These calculated values have been blurred a little, so none is exact

At the approximate HSE06 hybrid DFT level, a V$_{Al}$-V$_{O}$ pair in rhombohedral perovskite lanthanum aluminium oxide (remark: the host may rearrange around v_Al–v_O(+2); the host may rearrange around v_Al–v_O(+1)) shows a trap level E$_{t}$ − E$_{v}$ (+2/+1) of 0.41 eV.
At the approximate HSE06 hybrid DFT level, a Sn$_{Hf}$-Y$_{Hf}$ pair in monoclinic hafnium(IV) oxide shows a trap level E$_{t}$ − E$_{v}$ (-1/-3) of 5.03 eV.